Machine-learning estimates, not calculations

At the ML-r2SCAN+rVV10 level, P4/mmm NbIr(100) on F-43m GaAs(100) (remark: this method failed a lab check: work of separation) shows an ideal work of separation of 3.17 J/m2.

At the ML-r2SCAN+rVV10 level, the CaAg(001) [Cmcm]/PrB6(111) [Pm-3m] interface shows an ideal work of separation of 1.4 J/m2.

At the ML-r2SCAN+rVV10 level, the YB12(100) [Fm-3m]/Pd7Se2(10-1) [P21/c] interface shows an ideal work of separation of 2.85 J/m2.

At the ML-r2SCAN+rVV10 level, the Ar(111) [Fm-3m]/LaN(100) [Fm-3m] interface shows an ideal work of separation of 0.12 J/m2.